Compound  Functional  Remark  Work of separation [J/m²]
GaPO4(01−12)/Na(110) interface  ML-r²SCAN+rVV10  this method failed a lab check  1.36